Surrogate-model predictions

Calculations on a pair made of a C-for-O substitution and an interstitial vanadium atom in ferroelectric orthorhombic HfO$_{2}$ with ML-estimated HSE06 yield a pair binding energy (energy released on pairing) for C$_{\mathrm{O}}$ (q = -2) + vanadium$_{\mathrm{i}}$ (q = +2) ⇌ (C$_{\mathrm{O}}$-vanadium$_{\mathrm{i}}$) (q = 0) of 2.05 eV. Calculations on Sn on Si's site next to interstitial Na in 4H-SiC in P63mc with ML-estimated HSE06 yield a pair binding energy (energy released on pairing) for Sn$_{\mathrm{Si}}$ (q = 0) + Na$_{\mathrm{i}}$ (q = +1) ⇌ (Sn$_{\mathrm{Si}}$-Na$_{\mathrm{i}}$) (q = +1) of 0.13 eV.